# Properties predicted by machine learning for possibly hypothetical materials (not calculations)

ML-r2SCAN predicts that orthorhombic TiAlC4 [Pbam, #55] has a colour parameter L* of 66.4. ML-r2SCAN predicts that tetragonal WBe2C2 [P4/mbm, #127] has a colour parameter L* of 71.7. ML-r2SCAN gives orthorhombic La4Zn3Ga4 [Pmmm, #47] a colour parameter L* of 78.5. ML-r2SCAN predicts that tetragonal Al3Si2 [P4/mbm, #127] has a colour parameter L* of 88.3. ML-r2SCAN gives rhombohedral Pt7Ag4 [R-3m, #166] a colour parameter L* of 85.7. ML-r2SCAN predicts that Mg12Al6Ir2Pd [P3] has a colour parameter L* of 84.3. ML-r2SCAN gives rhombohedral Cr3NiSi4 [R3, #146] a colour parameter L* of 74.5. ML-r2SCAN predicts that tetragonal Co7MgAs2 [I4/mmm, #139] has a colour parameter L* of 80.6. ML-r2SCAN+rVV10 predicts that monoclinic Y3S4 [C2/m, #12] has a colour parameter L* of 37.1. ML-r2SCAN predicts that ScNi3Al9 [R32] has a colour parameter L* of 77.4. ML-r2SCAN gives tetragonal PaMoZn6 [P4/mmm, #123] a colour parameter L* of 75.8. ML-r2SCAN gives trigonal Ti6HfMo2 [P-3m1, #164] a colour parameter L* of 78.3. ML-r2SCAN predicts that orthorhombic LaPt5Rh2 [Immm, #71] has a colour parameter L* of 83.8. ML-r2SCAN predicts that hexagonal MgCo2B2Au2 [P63/mmc, #194] has a colour parameter L* of 78.3. ML-r2SCAN predicts that orthorhombic Ti2IrCo3 [Cmmm, #65] has a colour parameter L* of 79.7. ML-r2SCAN predicts that NbCoGe [Pnma] has a colour parameter L* of 77.8. ML-r2SCAN gives orthorhombic La3Al [Pnma, #62] a colour parameter L* of 85.6. ML-r2SCAN predicts that Sr2RhGe2 [C2/m] has a colour parameter L* of 72.2. ML-r2SCAN predicts that tetragonal ZrNb5W2 [I4/mmm, #139] has a colour parameter L* of 79.8. ML-r2SCAN+rVV10 gives EuSc8Ge10I3Cl2 [I4/mmm] a colour parameter L* of 70.6. ML-r2SCAN predicts that orthorhombic Y2ScRhPd2Sn3 [Amm2, #38] has a colour parameter L* of 75.7. ML-r2SCAN gives BaSc2Ge2 [P4/nmm] a colour parameter L* of 71.1. ML-r2SCAN gives tetragonal Sc4CoAg [P4/mmm, #123] a colour parameter L* of 73.8. ML-r2SCAN predicts that tetragonal HfRh5In4 [P4/mmm, #123] has a colour parameter L* of 73.8. ML-r2SCAN gives tetragonal ZnSiPd2 [P4/mmm, #123] a colour parameter L* of 79.4. ML-r2SCAN gives Ba2NiIr3Ge4 [P-4m2] a colour parameter L* of 76.6. ML-r2SCAN predicts that tetragonal Ti2BRhAu2Al2 [P-4m2, #115] has a colour parameter L* of 74.0. ML-r2SCAN predicts that rhombohedral Ca2YMg9 [R-3m, #166] has a colour parameter L* of 84.1. ML-r2SCAN predicts that orthorhombic Ca3Ni7SnSb6As2 [Immm, #71] has a colour parameter L* of 75.4. ML-r2SCAN predicts that CaIr2In5 [Immm] has a colour parameter L* of 78.6. ML-r2SCAN+rVV10 gives rhombohedral Y2NiP [R3m, #160] a colour parameter L* of 70.9. ML-r2SCAN gives tetragonal RbIr4B4 [P42/n, #86] a colour parameter L* of 72.4.